Machine-learning estimates, not calculations

formula & functional & remark & work of separation [J/m²] \\
\hline
Nb(110) on LaPO4(010) (monazite structure) & estimated r2SCAN+rVV10 & this method failed a lab check: a work of adhesion's change between two substrates & 0.93 \\
tetragonal Y$_2$BiO$_2$(101) on top of orthorhombic disilicon dinitride oxide (110) & estimated r2SCAN+rVV10 & this method failed a lab check: work of separation & 1.67 \\
cubic magnesium germanide (110) on top of orthorhombic BaAu$_2$P$_4$(001) & estimated r2SCAN+rVV10 & - & 1.45 \\
titanium nitride (001) deposited on lanthanum gallate (100) (orthorhombic perovskite structure) & estimated r2SCAN+rVV10 & this method failed a lab check: a work of adhesion's change between two substrates & 1.79 \\
cubic TiW(100) [bcc (100)] on top of hexagonal zirconium diboride (10$\bar{1}$1) & estimated r2SCAN+rVV10 & - & 3.87 \\
hexagonal hafnium diboride (10$\bar{1}$1) on top of tungsten(111) [Im$\bar{3}$m] & estimated r2SCAN+rVV10 & - & 4.14 \\
cubic hafnium carbide (100) on top of cubic Ca$_3$SnO(100) & estimated r2SCAN+rVV10 & this method failed a lab check: work of separation & 1.3 \\
cubic tantalum nitride (100) on top of cubic TmMg(110) & estimated r2SCAN+rVV10 & - & 2.8 \\
hexagonal magnesium(10$\bar{1}$1) on top of tetragonal lutetium orthovanadate (110) & estimated r2SCAN+rVV10 & this method failed a lab check: work of separation & 1.03 \\
cubic zirconium nitride (100) on top of cubic Ca$_3$PN(100) & estimated r2SCAN+rVV10 & this method failed a lab check: work of separation & 1.69 \\
cubic LiZn(100) on top of cubic strontium selenide (100) & estimated r2SCAN+rVV10 & this method failed a lab check: work of separation & 0.73 \\
cubic ZrMo$_2$(110) on top of hexagonal hafnium diboride (10$\bar{1}$1) & estimated r2SCAN+rVV10 & - & 4.54 \\